Estimated by a model fitted to DFT

| formula | theory | remark | work of separation [J/m²] |
|---|---|---|---|
| BAs (111)B [F-43m] covered by Pt2B (10-10) [P63/mmc] | estimated r²SCAN+rVV10 | this method failed a lab check: work of separation | 2.83 |
| Cr (111) [Im-3m] covered by Cu3Al (021) [Pmmn] | estimated r²SCAN+rVV10 | - | 3.25 |
| Pnma YAlO3(100) on P42/mnm GeO2(110) | estimated r²SCAN+rVV10 | - | 0.96 |
| P63/mmc WB2(0001) on R-3m PtTe(0001) | estimated r²SCAN+rVV10 | - | 2.24 |
| P-4m2 Ga2AsP(001) [zincblende (100)] on I4/mmm Ba2HfS4(001) | estimated r²SCAN+rVV10 | - | 0.62 |
| CdS (11-20) [P63mc] covered by MgAu (110) [Pm-3m] | estimated r²SCAN+rVV10 | this method failed a lab check: work of separation | 0.92 |
| AgCoO2 (10-10) [P63/mmc] covered by K2PtS2 (011) [Immm] | estimated r²SCAN+rVV10 | - | 0.53 |
| BaSnO3 (100) [Pm-3m] covered by CuAlO2 (10-10) [P63/mmc] | estimated r²SCAN+rVV10 | - | 1.28 |